{"formula": "Os(0001)–1L-arsenene interface", "xc": "ML-r²SCAN+rVV10", "unrelaxed W_sep [J m⁻²]": 1.97}
{"formula": "MnNa5S4", "sg": "Pmmn", "case": "(011) surface plane", "xc": "ML-r2SCAN", "IP [eV]": 3.49}
{"formula": "Ta82C18 metallic glass (2.224 g/cm3)", "xc": "ML-r2SCAN", "remark": "a learned potential made the glass", "total dielectric constant (electronic + ionic)": 17.5}
{"formula": "SiTe15Zr9", "sg": "P3m1", "xc": "ML-r2SCAN", "G-modulus [GPa]": 19.6}